| Compound | Space group | Case | Functional | Remark | Defect formation energy at mid-gap [eV] |
|---|---|---|---|---|---|
| BaTaReO7 | R-3 | Re on Ba's site, in the growth that favours it most | ML-r²SCAN with HSE06 band edges | further charges may be stable | 1.88 |
| MoO3 | P-1 | point defect F(O), in the growth that favours it most | ML-r²SCAN with HSE06 band edges | further charges may be stable | -0.87 |
| GeSi2O6 | C2/c | point defect As(Ge), in the growth that favours it most | ML-r²SCAN with HSE06 band edges | further charges may be stable | 1.14 |
| SnTe3O8 | Ia-3 | point defect Al(Sn), in the growth that favours it most | ML-r²SCAN with HSE06 band edges | further charges may be stable | 0.28 |